Machine-learning estimates, not calculations

Crystal; Functional; Remark; Separation work [J m-2]
Cu2WS4(001) with a RuS2(100) overlayer; surrogate r2SCAN+rVV10; -; 0.82
Li2Te(110) with a Ru(0001) overlayer; surrogate r2SCAN+rVV10; this method failed a lab check: work of separation; 1.35
P21/m ZrTe3(10-1) on Fm-3m LuS(100); surrogate r2SCAN+rVV10; -; 1.55
Xe(111) with an YSb(100) overlayer; surrogate r2SCAN+rVV10; this method failed a lab check: work of separation; 0.17
Ba2SnO4(001) with a LaSn3(100) overlayer; surrogate r2SCAN+rVV10; this method failed a lab check: work of separation; 0.72
ZrB12(100) with a Gd2BiO2(101) overlayer; surrogate r2SCAN+rVV10; -; 2.01
PrMg(100) with a ScB2(0001) overlayer; surrogate r2SCAN+rVV10; -; 4.03
Pb(111) with an Ir4Si5(001) overlayer; surrogate r2SCAN+rVV10; -; 2.03